Properties predicted by machine learning (not calculations)

Calculations on a 4H-SiC channel with an a-Lu0.6Ge0.4O1.7 dielectric with ML-r2SCAN with hybrid band edges (remark: a learned potential made the glass; this method failed a lab check) yield a CBM of Lu0.6Ge0.4O1.7 relative to 4H-SiC of 0.2 eV.
With ML-r²SCAN, we obtain for the neutral P vacancy in ZnGeP2 [I-42d, #122] (P-rich) a defect formation energy of 2.4 eV.